Surrogate-model predictions

ML-estimated r2SCAN+rVV10 gives the aluminum(111) [Fm-3m]/zirconium diselenide (0001) [P-3m1] interface (remark: this method failed a lab check: work of separation) a work of separation W_sep of 0.55 J/m².

ML-estimated r2SCAN+rVV10 predicts that the YbHg(100) [Pm-3m]/tantalum digermanide (10-11) [P6222] interface has a work of separation W_sep of 2.77 J/m².

ML-estimated r2SCAN+rVV10 predicts that the cobalt aluminide (110) [Pm-3m]/PrPt2(111) [Fd-3m] interface has a work of separation W_sep of 3.11 J/m².

ML-estimated r2SCAN+rVV10 gives the PtCoO2(0001) [R-3m]/AgScSe2(10-10) [P-3m1] interface (remark: this method failed a lab check: work of separation) a work of separation W_sep of 3.11 J/m².

ML-estimated r2SCAN+rVV10 gives the CuAu(101) [P4/mmm]/IrGe4(10-11) [P3121] interface a work of separation W_sep of 1.97 J/m².

ML-estimated r2SCAN+rVV10 predicts that the vanadium(110)–tungsten disilicide (101) (molybdenum disilicide structure) interface (remark: this method has passed no lab check, and failed one on pairs that react) has a work of separation W_sep of 4.55 J/m².

ML-estimated r2SCAN+rVV10 gives the Nb3S4(10-10) [P63/m]/V3Sb(110) [Pm-3n] interface a work of separation W_sep of 3.42 J/m².

ML-estimated r2SCAN+rVV10 predicts that the La2BiO2(103) [I4/mmm]/ZrRh3(110) [Pm-3m] interface has a work of separation W_sep of 2.17 J/m².

ML-estimated r2SCAN+rVV10 predicts that the palladium(111) [Fm-3m]/silver aluminum telluride (101) [I-42d] interface (remark: this method failed a lab check: work of separation) has a work of separation W_sep of 2.23 J/m².

ML-estimated r2SCAN+rVV10 predicts that the Zr3Ge(100) [P42/n]/strontium molybdate (001) [I41/a] interface (remark: this method failed a lab check: work of separation) has a work of separation W_sep of 1.65 J/m².

ML-estimated r2SCAN+rVV10 gives the lanthanum oxide (0001) [P-3m1]/RbHoS2(11-20) [R-3m] interface a work of separation W_sep of 0.8 J/m².

ML-estimated r2SCAN+rVV10 predicts that Immm LiC(101) on Pm-3m Ca3SnO(100) has a work of separation W_sep of 0.89 J/m².

ML-estimated r2SCAN+rVV10 predicts that the Y3Ge5(001) [Fdd2]/copper zinc germanium selenide (001) [I-42m] interface (remark: this method failed a lab check: work of separation) has a work of separation W_sep of 1.09 J/m².

ML-estimated r2SCAN+rVV10 gives the zinc selenide (100) [F-43m]/calcium hydride bromide (001) [P4/nmm] interface a work of separation W_sep of 0.34 J/m².

ML-estimated r2SCAN+rVV10 gives the chromium aluminum carbide (0001) [P63/mmc]/cobalt monosilicide (110) [P213] interface a work of separation W_sep of 4.26 J/m².

ML-estimated r2SCAN+rVV10 gives the aluminum(111) [Fm-3m]/KTbS2(10-14) [R-3m] interface (remark: this method failed a lab check: work of separation) a work of separation W_sep of 0.7 J/m².

ML-estimated r2SCAN+rVV10 gives I41md NbAs(101) on Pm-3m MgPd(110) a work of separation W_sep of 2.26 J/m².

ML-estimated r2SCAN+rVV10 gives the niobium disilicide (10-10) [P6222]/niobium(110) [Im-3m] interface a work of separation W_sep of 4.97 J/m².

ML-estimated r2SCAN+rVV10 gives the platinum silicide (011) [Pnma]/silver(110) [Fm-3m] interface a work of separation W_sep of 1.99 J/m².

ML-estimated r2SCAN+rVV10 predicts that the HfMo2(100) [Fd-3m]/BiGaO3(001) [Pcca] interface (remark: this method failed a lab check: work of separation) has a work of separation W_sep of 3.24 J/m².

ML-estimated r2SCAN+rVV10 gives the aluminum(100) [Fm-3m]/dysprosium oxytelluride (103) [I4/mmm] interface (remark: this method failed a lab check: work of separation) a work of separation W_sep of 1.07 J/m².

ML-estimated r2SCAN+rVV10 predicts that the aluminum(100) [Fm-3m]/LaRh(001) [Cmcm] interface has a work of separation W_sep of 2.69 J/m².

ML-estimated r2SCAN+rVV10 predicts that the barium tungstate (101) [I41/a]/barium nickelate (10-10) [P63/mmc] interface has a work of separation W_sep of 0.65 J/m².

ML-estimated r2SCAN+rVV10 predicts that the TmTl(110) [Pm-3m]/boron subphosphide (10-11) [R-3m] interface (remark: this method failed a lab check: work of separation) has a work of separation W_sep of 3 J/m².

ML-estimated r2SCAN+rVV10 gives the dicobalt silicide (100) [Pnma]/Hf3Ge2(100) [P4/mbm] interface a work of separation W_sep of 5.53 J/m².

ML-estimated r2SCAN+rVV10 predicts that the chromium germanium telluride (0001) [R-3]/NaHoS2(0001) [R-3m] interface has a work of separation W_sep of 0.26 J/m².

ML-estimated r2SCAN+rVV10 predicts that the silver(111)–strontium molybdate (001) (scheelite structure) interface (remark: this method failed a lab check: a work of adhesion's change between two substrates) has a work of separation W_sep of 0.49 J/m².

ML-estimated r2SCAN+rVV10 gives the Pt2Ge(10-10) [P-62m]/ditellurium pentoxide (10-1) [P21] interface (remark: this method failed a lab check: work of separation) a work of separation W_sep of 1.27 J/m².

ML-estimated r2SCAN+rVV10 predicts that the strontium fluoride (110) [Fm-3m]/cesium lead chloride (110) [Pm-3m] interface has a work of separation W_sep of 0.39 J/m².

ML-estimated r2SCAN+rVV10 gives P63/mmc BN(0001) on R-3 ZnTiO3(0001) a work of separation W_sep of 0.51 J/m².

ML-estimated r2SCAN+rVV10 predicts that the YMg(110) [Pm-3m]/aluminum phosphide (100) [F-43m] interface (remark: this method failed a lab check: work of separation) has a work of separation W_sep of 2.22 J/m².

ML-estimated r2SCAN+rVV10 gives the nickel antimonide (10-10) [P63/mmc]/potassium phosphide (10-10) [P63/mmc] interface (remark: this method failed a lab check: work of separation) a work of separation W_sep of 0.76 J/m².